ScGa2 on CdSe(0001) / ML-r2SCAN / interfacial energy γ: -0.35 J m-2
In0.3125Al0.0625Ga0.625As/GaAs0.5625P0.4375 on GaAs(001) / ML-HSE06 + SOC (remark: this method failed a lab check) / conduction-band offset (second layer minus the first layer): 0.47 eV
P4O6 in P21/c, (023) surface / ML-r2SCAN+rVV10 / surface energy: 0.16 J m-2
a-SiScON (27.7 at.% Si, 10.8 at.% Sc, 41.9 at.% O and 19.7 at.% N) / ML-r2SCAN (remark: a learned potential made the glass) / form. energy: -2.45 eV atom⁻¹